Output of a DFT surrogate for possibly hypothetical materials.

Calculations on Ge₃IrSc₂ [P2/m, #10] with ML-DFT-r2SCAN yield an estimated band gap of 0.00 eV.
With ML-DFT-r2SCAN, we obtain for crystalline Nb3Pd on amorphous HfO2 with 7 O/nm² between them (remark: a learned potential made the glass; this method failed a lab check) a gate electrode EWF of 4.12 eV.